# Output of a DFT surrogate for possibly hypothetical materials

| Formula | Space group | System | Theory | Remark | Ionization energy [eV] |
|---|---|---|---|---|---|
| HgZn7In16O32 | P-43m | (100) surface | ML-r²SCAN+rVV10 | - | 5.9 |
| RuSiSe | Pmn21 | (210) surface | ML-r2SCAN meta-GGA | - | 5.1 |
| monoclinic Ba2NpMoO6(113) | No. 12 | - | ML-DFT (PBEsol) | - | 3.3 |
| rhombohedral K2YSbSe4(10-11) | No. 166 | - | ML-r²SCAN+rVV10 | - | 4.1 |
| rhombohedral Na6Cd2SiO7(0001) | No. 155 | - | ML-r2SCAN meta-GGA | - | 3.5 |
| orthorhombic ClSeI(210) | No. 62 | - | ML-r²SCAN+D4 | - | 6.2 |
| monoclinic Y2Cu2O5(112) | No. 15 | - | ML-r2SCAN meta-GGA | - | 5.0 |
| orthorhombic Ag2SnSe2S(010) | No. 36 | - | ML-r2SCAN meta-GGA | - | 5.6 |
| monoclinic SbAsSeS2(010) | No. 14 | - | ML-r2SCAN meta-GGA | - | 5.8 |
| monoclinic La5Ga3Ti3O18(112) | No. 12 | - | ML-r2SCAN meta-GGA | - | 6.4 |
| NbTeCl | C2/m | (100) surface | ML-r²SCAN+D4 | - | 5.0 |
| orthorhombic NaSi2N3(110) | No. 60 | - | ML-r2SCAN meta-GGA | - | 4.2 |
| orthorhombic HfGe2S4(001) | No. 62 | - | ML-r2SCAN meta-GGA | - | 5.6 |
| monoclinic Li4Sr3Si2P6(201) | No. 12 | - | ML-r2SCAN meta-GGA | - | 3.5 |
| monoclinic KCaGdCl6(001) | No. 4 | - | ML-r2SCAN meta-GGA | - | 7.5 |
| monoclinic SrWS4(110) | No. 14 | - | ML-r²SCAN+rVV10 | - | 6.4 |
| tetragonal Al2GeS(110) | No. 122 | - | ML-r²SCAN+rVV10 | - | 5.3 |
| orthorhombic Ni2AlO2(PrO3) | No. 55 | (201) facet | ML-r²SCAN+U | 4f levels left out | 5.1 |
| Sr8Bi12O25 | Pmm2 | (010) surface | ML-r2SCAN meta-GGA | - | 4.4 |
| Cd3TeS2 | Cc | (010) surface | ML-r²SCAN+rVV10 | - | 5.9 |
| monoclinic BePtSe3(001) | No. 12 | - | ML-r2SCAN meta-GGA | - | 5.7 |
| orthorhombic Sr3Mg3P4(001) | No. 25 | - | ML-r2SCAN meta-GGA | - | 3.0 |
| Rb2SiF6 | P43212 | (110) surface | ML-r2SCAN meta-GGA | - | 7.7 |
| CaMoO4 | I41/a | (001) surface | ML-r2SCAN meta-GGA | - | 7.8 |
| SrNa2SiS4 | P21 | (100) surface | ML-r2SCAN meta-GGA | - | 5.6 |
| tetragonal SrLa2Co2ThS8(103) | No. 123 | - | ML-r2SCAN meta-GGA | - | 5.1 |
| RbSi2BO6 | I-4 | (120) surface | ML-r2SCAN meta-GGA | - | 5.8 |
| monoclinic Sb2BeO4(101) | No. 14 | - | ML-r2SCAN meta-GGA | - | 5.8 |
| rhombohedral Li4VCu2SbS8(0001) | No. 148 | - | ML-r2SCAN meta-GGA | - | 5.4 |
| Fr3K(SeO3)2 | P-3m1 | (11-20) surface | ML-r²SCAN+rVV10 | - | 5.0 |
| MgCdH4 | Pnma | (210) surface | ML-r2SCAN meta-GGA | - | 6.2 |
| ZnSn2O5 | Cmcm | (110) surface | ML-r2SCAN meta-GGA | - | 6.7 |